At the ML-r2SCANh, of the electrons alone, at long wavelengths level, BZT (Ba3ZnTa2O9) shows a linear birefringence of 0.014. According to ML-r2SCAN and r2SCAN+rVV10, AgMg2AlTe4 (I-42m) has a linear birefringence of 0.035. At the ML-DFT-r2SCAN level, CdLaInO4 (P2_1/c) shows a linear birefringence of 0.034. At the ML-DFT-HSE06 level, Li2BeF4 (P2_1/c) shows a linear birefringence of 0.008. At the ML-PBE0, of the electrons alone, at long wavelengths level, AgPbLaF6 (I4mm) shows a linear birefringence of 0.027. At the ML-r2SCAN, of the electrons alone, at long wavelengths level, BaSiTeO6 (P-6c2) shows a linear birefringence of 0.095. According to ML-HSE06, on the structure from r2SCAN+U, of the electrons alone, at long wavelengths, Al7Ti5O18 (P1) has a linear birefringence of 0.098. At the ML-DFT-HSE06 level, Lu2Zn2O5 (Pnnm) shows a linear birefringence of 0.025.